Surrogate-model predictions for real and hypothetical materials (not first-principles results)

TaNiAg4 in F-43m by ML-r²SCAN => C44 54.8 GPa
Au4GeLa2Mg in R-3m, no. 166 by ML-r²SCAN => minimum reflectance of the dip 48.8 %